Machine-learning estimates, not calculations

## α-Al2O3 (space group R-3c), S on O's site next to Ta on Al's site
ML-predicted DFT-HSE06 results
E_bind (S_O^× + Ta_Al′′′ -> (S_O–Ta_Al)′′′, energy released on pairing): 0.89 eV

## bixbyite indium(III) oxide (space group Ia-3), complex of a carbon substitutional on indium and a calcium substitutional on indium
ML-estimated DFT-HSE06 results
E_bind (neutral pair from neutral constituents, energy released on pairing): 2.96 eV

## 4H-silicon carbide, complex of nickel in an interstitial position and oxygen in an interstitial position
ML-DFT-HSE06 results
E_bind (n-type limit, EF = Ec, energy released on pairing): 0.58 eV

## monoclinic hafnia, complex of a copper substitutional on hafnium and nitrogen in an interstitial position
ML-estimated DFT-HSE06 results
E_bind (Cu_Hf^× + N_i^•• -> (Cu_Hf–N_i)^••, energy released on pairing): 2.53 eV

## Ge (germanium), complex of substitutional tellurium and substitutional zinc
ML-DFT-HSE06 results
E_bind (Te_Ge^•• + Zn_Ge′′ -> (Te_Ge–Zn_Ge)^×, energy released on pairing): 1.45 eV

## monoclinic ZrO2 (space group P21/c), Ga on O's site next to Y on Zr's site
ML-predicted DFT-HSE06 results
E_bind (Ga_O′ + Y_Zr′ -> (Ga_O–Y_Zr)′′, energy released on pairing): -0.07 eV

## diamond cubic Si (space group Fd-3m), interstitial Na next to interstitial Si
ML-estimated DFT-HSE06 results
E_bind (neutral pair from neutral constituents, energy released on pairing): 1.06 eV

## CaF2 (calcium fluoride) (space group Fm-3m), complex of an yttrium substitutional on calcium and hydrogen in an interstitial position
ML-DFT-HSE06 results
E_bind (EF = Ev + Eg/2, energy released on pairing): -0.4 eV

## α-quartz silica (space group P3_221), complex of a missing silicon atom and fluorine in an interstitial position
estimated DFT-HSE06 results
E_bind (v_Si′′′′ + F_i′ -> (v_Si–F_i)′′′′′, energy released on pairing): -1.56 eV

## zinc-blende Si0.5Ge0.5, complex of chromium in an interstitial position and fluorine in an interstitial position, ordered alloy structure
ML-DFT-HSE06 results
E_bind (Cr_i^•• + F_i′ -> (Cr_i–F_i)^•, energy released on pairing): 1.03 eV

## GaAs (gallium arsenide), complex of a tin substitutional on gallium and potassium in an interstitial position
ML-predicted DFT-HSE06 results
E_bind (Sn_Ga^• + K_i^• -> (Sn_Ga–K_i)^••, energy released on pairing): -0.28 eV

## cubic scandia, complex of a manganese substitutional on scandium and a missing scandium atom
ML-estimated DFT-HSE06 results
E_bind (neutral pair from neutral constituents, energy released on pairing): 0.89 eV